## Ga$_{4}$Al$_{6}$Ti$_{20}$O$_{5}$ (R3)
ML-r²SCAN results
electron-phonon resistivity at 300 K: 142 μΩ-cm